Estimated by a model fitted to DFT

When monoclinic Pd7Se2 (10-1) on top of cubic DyH2 (110) is calculated with surrogate r2SCAN+rVV10, the work of separation is 2.71 J m-2.
When cubic NiAl (110) on top of orthorhombic VB (111) is calculated with surrogate r2SCAN+rVV10, the work of separation is 3.63 J m-2.
When C2/m TaSb2(10-1) on Im-3m Na(110) is calculated with surrogate r2SCAN+rVV10, the work of separation is 1.19 J m-2.
We ran surrogate r2SCAN+rVV10 on P63/mmc LaSeF(10-10) on Pnma SrZrO3(010) and found that its work of separation is 0.96 J m-2.
We ran surrogate r2SCAN+rVV10 on cubic Cu (110) on top of cubic ZrO2 (111) (remark: this method failed a lab check: work of separation) and found that its work of separation is 1.08 J m-2.
We ran surrogate r2SCAN+rVV10 on hexagonal YGa2 (10-11) on top of cubic ErMg (110) and found that its work of separation is 2.23 J m-2.
When cubic Pd (100) on top of tetragonal TiAl (101) is calculated with surrogate r2SCAN+rVV10, the work of separation is 4.82 J m-2.
We ran surrogate r2SCAN+rVV10 on P63/mmc ZrNi3(10-10) on F-43m BN(100) (remark: this method failed a lab check: work of separation) and found that its work of separation is 3.25 J m-2.
When orthorhombic Ir2Si (010) on top of cubic CaF2 (110) is calculated with surrogate r2SCAN+rVV10 (remark: this method failed a lab check: work of separation), the work of separation is 0.49 J m-2.
We ran surrogate r2SCAN+rVV10 on trigonal Ti6O (10-10) on top of cubic YIr2 (111) and found that its work of separation is 5.2 J m-2.
We ran surrogate r2SCAN+rVV10 on P63/mmc Ti(10-10) on P42/mnm RuO2(110) and found that its work of separation is 7.05 J m-2.
When Pn-3m Cu2O(111) on P3121 Se(10-10) is calculated with surrogate r2SCAN+rVV10, the work of separation is 0.84 J m-2.
When cubic Na (111) on top of tetragonal ZrH2 (101) is calculated with surrogate r2SCAN+rVV10, the work of separation is 0.72 J m-2.
When cubic Sc4C3 (100) on top of cubic NaF (100) is calculated with surrogate r2SCAN+rVV10, the work of separation is 0.88 J m-2.
We ran surrogate r2SCAN+rVV10 on tetragonal Ni3P (110) on top of rhombohedral Bi (0001) and found that its work of separation is 0.96 J m-2.
We ran surrogate r2SCAN+rVV10 on the Fe (110)/polar orthorhombic hafnia-type HfO2 (210) interface (remark: this method failed a lab check: a work of adhesion's change between two substrates) and found that its work of separation is 1.55 J m-2.
When cubic TmIn3 (111) on top of hexagonal LaZn5 (0001) is calculated with surrogate r2SCAN+rVV10, the work of separation is 2.18 J m-2.
When W (100) [Pm-3n] on top of orthorhombic BiVO4 (010) is calculated with surrogate r2SCAN+rVV10 (remark: this method failed a lab check: work of separation), the work of separation is 2.64 J m-2.
We ran surrogate r2SCAN+rVV10 on cubic LuRh2 (110) on top of cubic Na (110) and found that its work of separation is 1.63 J m-2.
We ran surrogate r2SCAN+rVV10 on cubic ZrN (100) on top of cubic Li (100) and found that its work of separation is 1.53 J m-2.
When hexagonal C (0001) on top of cubic TmIn3 (111) is calculated with surrogate r2SCAN+rVV10, the work of separation is 0.46 J m-2.
We ran surrogate r2SCAN+rVV10 on cubic Al (100) on top of hexagonal RhTe (10-10) and found that its work of separation is 1.59 J m-2.
We ran surrogate r2SCAN+rVV10 on cubic Pd (110) on top of rhombohedral TlBiS2 (01-12) (remark: this method failed a lab check: work of separation) and found that its work of separation is 2.3 J m-2.
When hexagonal TaGe2 (0001) on top of trigonal Ti6O (0001) is calculated with surrogate r2SCAN+rVV10, the work of separation is 4.77 J m-2.